Neural-network predictions for known or invented materials (not simulated directly)

crystal	symmetry	system	method	remark	result
amorphous tin zinc oxide (Zn/(Sn+Zn) = 0.29)	-	-	ML-r²SCAN+rVV10	a learned potential made the glass	Young's modulus 122 GPa
In2MgSiN4	Pmn21, no. 31	Fe atom occupying an In lattice site	ML-HSE06	further charges may be stable	transition level above valence band (0/-1) 2.3 eV